# Surrogate-model predictions (not simulated directly)

| formula | functional | remark | total dielectric constant (electronic + ionic) |
|---|---|---|---|
| melt-quenched amorphous Al0.23Se0.77 | ML-r2SCAN | a learned potential made the glass | 8.9 |